Values estimated by a neural network for real and hypothetical materials (not first-principles results).

Zn3CoP4Se8 in No. 62 was studied in ML-r²SCAN and r²SCAN+rVV10, where its birefringence equals 0.347. Li3Lu2NiBi3P12O40 in C2 was studied in ML-r²SCAN+U shifted to the HSE06 gap, where its onset of direct absorption at 1 per μm equals 5.65 eV. SrRh4Sn6 in No. 164 was studied in ML-r2SCAN, where its formation energy with spin-orbit coupling equals -0.54 eV/atom. Hf3ZrSe2N4 in No. 2 was studied in ML-r2SCAN, where its estimated least direct gap slope with log volume equals 0.76 eV. Tl7Ni5O12 in No. 5 was studied in ML-r²SCAN+U shifted to the HSE06 gap, where its onset of direct absorption at 10 per μm equals 1.97 eV. TbDySc4Os4 in R-3m was studied in ML-r2SCAN, where its reflectance (650 nm) equals 54.2 %. ScNiSb in No. 216 was studied in ML-r2SCAN, where its hole polaron mass equals 0.44 m_e. Within ML-r²SCAN+rVV10, Im-3m Li(100) on I4/mmm MoSi2(101) is found to have a contact potential of -2.12 eV. Within ML-r2SCAN, La2CoSbC in P4/mmm is found to have a states at Fermi level of 0.372 per eV per atom. CaZn6CrPb3F24 in No. 162 was studied in ML-r2SCAN, where its ionic permittivity equals 11.1. CsK3Mg4F12 in Cmcm was studied in ML-r²SCAN+rVV10, where its zero point energy equals 48.1 meV/atom. Within ML-r²SCAN+U, MnMo2O5 in Cmcm is found to have a distance to the next conduction band of its spin of 0.02 eV. Within ML-r²SCAN shifted to the HSE06 gap, Ba10LaAs9O30 in No. 2 is found to have a direct absorption at 589 nm of 0.0 per μm. Within ML-DD-RSH-CAM, a lanthanum substitutional on barium (La_Ba) in BaPt2S3 in No. 92 (remark: further charges may be stable) is found to have a transition level below conduction band (+1/0) of 0.11 eV. Within ML-r²SCAN+rVV10 and r²SCAN, LiBi2O3F in P21/m is found to have a strongest infrared line of 232 cm-1. Within ML-r2SCAN, Nb14ZnGe in No. 212 is found to have an absorption of a small sphere in water (400 to 700 nm) of 11.8 μm²/μm³.